Values estimated by a neural network for known or invented materials (not first-principles results):

[ML-HSE06 with spin–orbit coupling] ZnSe/Zn0.5625Hg0.4375S heterostructure, coherently strained to (001)-oriented InP (remark: this method failed a lab check): ΔEc (Hg0.4375Zn0.5625S relative to ZnSe) = -0.79 eV
[ML-HSE06 with spin–orbit coupling] Hg0.1875Cd0.8125Se0.125Te0.875/GaAs0.1875Sb0.8125 on AlSb(001) (remark: this method failed a lab check): ΔEc (GaAs0.1875Sb0.8125 relative to Hg0.1875Cd0.8125Se0.125Te0.875) = -0.02 eV
[ML-HSE06 with spin–orbit coupling] Cd0.3125Hg0.6875Te/Zn0.125Cd0.125Mg0.75Te heterostructure, coherently strained to (001)-oriented CdTe (remark: this method failed a lab check): ΔEc (Zn0.125Cd0.125Mg0.75Te relative to Hg0.6875Cd0.3125Te) = 1.56 eV
[ML-HSE06 with spin–orbit coupling] Al0.9375In0.0625P/Cd0.0625Mg0.9375S0.6875Se0.3125 heterostructure, coherently strained to (110)-oriented GaAs (remark: this method failed a lab check): ΔEc (Cd0.0625Mg0.9375S0.6875Se0.3125 relative to In0.0625Al0.9375P) = 0.31 eV
[ML-HSE06 with spin–orbit coupling] Ge0.46875Si0.53125/GaAs heterostructure, coherently strained to (001)-oriented GaAs (remark: this method failed a lab check): ΔEc (GaAs relative to Si0.53125Ge0.46875) = 0.26 eV
[ML-HSE06 with spin–orbit coupling] Ge0.78125Si0.21875/Ga0.0625Al0.9375As heterostructure, coherently strained to (001)-oriented Si0.25Ge0.75 (remark: this method failed a lab check): ΔEc (Al0.9375Ga0.0625As relative to Si0.21875Ge0.78125) = -0.07 eV
[ML-HSE06 with spin–orbit coupling] In0.1875Ga0.8125As0.8125Sb0.1875/In0.375Al0.0625Ga0.5625P on GaAs(001) (remark: this method failed a lab check): ΔEc (In0.375Al0.0625Ga0.5625P relative to In0.1875Ga0.8125As0.8125Sb0.1875) = 0.43 eV
[ML-HSE06 with spin–orbit coupling] In0.125Ga0.875As/In0.3125Ga0.6875As0.75P0.25 on GaAs(001) (remark: this method failed a lab check): ΔEc (In0.3125Ga0.6875As0.75P0.25 relative to In0.125Ga0.875As) = 0.00 eV
[ML-HSE06 with spin–orbit coupling] Hg0.125Mg0.875Se0.0625Te0.9375/Mg0.1875Cd0.8125Te heterostructure, coherently strained to (001)-oriented ZnTe (remark: this method failed a lab check): ΔEc (Cd0.8125Mg0.1875Te relative to Hg0.125Mg0.875Se0.0625Te0.9375) = -0.37 eV
[ML-HSE06 with spin–orbit coupling] Ga0.8125Al0.1875N/Ga0.9375In0.0625N heterostructure, coherently strained to (0001)-oriented ZnO (remark: this method failed a lab check): ΔEc (In0.0625Ga0.9375N relative to Al0.1875Ga0.8125N) = -0.35 eV
[ML-HSE06 with spin–orbit coupling] In0.5625Al0.4375As0.9375P0.0625/GaAs on ZnSe0.9375Te0.0625(110) (remark: this method failed a lab check): ΔEc (GaAs relative to In0.5625Al0.4375As0.9375P0.0625) = -0.06 eV
[ML-HSE06 with spin–orbit coupling] Cd0.625Zn0.375Se/In0.4375Al0.5625As0.75P0.25 heterostructure, coherently strained to (001)-oriented Al0.125Ga0.875Sb (remark: this method failed a lab check): ΔEc (In0.4375Al0.5625As0.75P0.25 relative to Zn0.375Cd0.625Se) = 0.42 eV
[ML-HSE06 with spin–orbit coupling] GaSb/Al0.25In0.75P heterostructure, coherently strained to (001)-oriented GaSb (remark: this method failed a lab check): ΔEc (In0.75Al0.25P relative to GaSb) = -0.19 eV
[ML-HSE06 with spin–orbit coupling] InP0.5625Sb0.4375/In0.125Ga0.875Sb on In0.3125Ga0.6875Sb(001) (remark: this method failed a lab check): ΔEc (In0.125Ga0.875Sb relative to InP0.5625Sb0.4375) = 0.24 eV
[ML-HSE06 with spin–orbit coupling] Ge0.875Si0.125/Mg0.875Cd0.125S heterostructure, coherently strained to (001)-oriented Si0.5Ge0.5 (remark: this method failed a lab check): ΔEc (Cd0.125Mg0.875S relative to Si0.125Ge0.875) = 0.19 eV
[ML-HSE06 with spin–orbit coupling] AlAs0.375P0.625/In0.625Ga0.375P on AlAs0.5P0.5(001) (remark: this method failed a lab check): ΔEc (In0.625Ga0.375P relative to AlAs0.375P0.625) = 0.22 eV
[ML-HSE06 with spin–orbit coupling] Mg0.875Cd0.125S/ZnSe heterostructure, coherently strained to (110)-oriented Ge (remark: this method failed a lab check): ΔEc (ZnSe relative to Cd0.125Mg0.875S) = -0.36 eV
[ML-HSE06 with spin–orbit coupling] GaP0.625Sb0.375/Zn0.8125Cd0.1875Se on GaAs(001) (remark: this method failed a lab check): ΔEc (Zn0.8125Cd0.1875Se relative to GaP0.625Sb0.375) = -0.43 eV
[ML-HSE06 with spin–orbit coupling] AlP0.9375As0.0625/GaSb0.8125As0.1875 heterostructure, coherently strained to (110)-oriented GaP (remark: this method failed a lab check): ΔEc (GaAs0.1875Sb0.8125 relative to AlAs0.0625P0.9375) = 0.00 eV
[ML-HSE06 with spin–orbit coupling] Mg0.25Cd0.75Te/Mg0.125Cd0.875Te heterostructure, coherently strained to (001)-oriented Hg0.3125Cd0.6875Te (remark: this method failed a lab check): ΔEc (Cd0.875Mg0.125Te relative to Cd0.75Mg0.25Te) = -0.11 eV
[ML-HSE06 with spin–orbit coupling] Al0.125Ga0.875As0.4375Sb0.5625/Mg0.1875Cd0.8125S heterostructure, coherently strained to (001)-oriented InP (remark: this method failed a lab check): ΔEc (Cd0.8125Mg0.1875S relative to Al0.125Ga0.875As0.4375Sb0.5625) = -0.42 eV
[ML-HSE06 with spin–orbit coupling] In0.1875Al0.1875Ga0.625As0.5Sb0.5/In0.25Al0.6875Ga0.0625As heterostructure, coherently strained to (001)-oriented In0.25Ga0.75As (remark: this method failed a lab check): ΔEc (In0.25Al0.6875Ga0.0625As relative to In0.1875Al0.1875Ga0.625As0.5Sb0.5) = 0.13 eV
[ML-HSE06 with spin–orbit coupling] Al0.625Ga0.375As0.0625Sb0.9375/Al0.75Ga0.25As0.3125Sb0.6875 heterostructure, coherently strained to (001)-oriented GaSb (remark: this method failed a lab check): ΔEc (Al0.75Ga0.25As0.3125Sb0.6875 relative to Al0.625Ga0.375As0.0625Sb0.9375) = -0.15 eV
[ML-HSE06 with spin–orbit coupling] Ga0.6875In0.3125Sb/Ga0.25In0.75As heterostructure, coherently strained to (001)-oriented Al0.3125Ga0.6875Sb (remark: this method failed a lab check): ΔEc (In0.75Ga0.25As relative to In0.3125Ga0.6875Sb) = -0.76 eV
[ML-HSE06 with spin–orbit coupling] In0.8125Ga0.1875As0.9375P0.0625/AlSb on GaSb(001) (remark: this method failed a lab check): ΔEc (AlSb relative to In0.8125Ga0.1875As0.9375P0.0625) = 1.37 eV
[ML-HSE06 with spin–orbit coupling] Al0.8125In0.1875Sb/Al0.75In0.25Sb heterostructure, coherently strained to (001)-oriented InP (remark: this method failed a lab check): ΔEc (In0.25Al0.75Sb relative to In0.1875Al0.8125Sb) = -0.02 eV
[ML-HSE06 with spin–orbit coupling] In0.6875Ga0.3125As0.4375Sb0.5625/Al0.5In0.5As heterostructure, coherently strained to (001)-oriented InP0.4375Sb0.5625 (remark: this method failed a lab check): ΔEc (In0.5Al0.5As relative to In0.6875Ga0.3125As0.4375Sb0.5625) = 0.27 eV
[ML-HSE06 with spin–orbit coupling] In0.0625Al0.75Ga0.1875N/AlN on Al0.125Ga0.875N(10−10) (remark: this method failed a lab check): ΔEc (AlN relative to In0.0625Al0.75Ga0.1875N) = 0.64 eV
[ML-HSE06 with spin–orbit coupling] AlP0.8125As0.1875/AlSb0.0625As0.9375 heterostructure, coherently strained to (110)-oriented GaP (remark: this method failed a lab check): ΔEc (AlAs0.9375Sb0.0625 relative to AlAs0.1875P0.8125) = -0.10 eV
[ML-HSE06 with spin–orbit coupling] Ge0.40625Si0.59375/Ge0.3125Si0.6875 heterostructure, coherently strained to (001)-oriented Ge (remark: this method failed a lab check): ΔEc (Si0.6875Ge0.3125 relative to Si0.59375Ge0.40625) = -0.09 eV
[ML-HSE06 with spin–orbit coupling] In0.75Ga0.25As/InAs0.3125P0.6875 on InP(001) (remark: this method failed a lab check): ΔEc (InAs0.3125P0.6875 relative to In0.75Ga0.25As) = 0.27 eV
[ML-HSE06 with spin–orbit coupling] ZnS/In0.5Al0.5As0.3125Sb0.6875 on Hg0.5Mg0.5S(110) (remark: this method failed a lab check): ΔEc (In0.5Al0.5As0.3125Sb0.6875 relative to ZnS) = 0.16 eV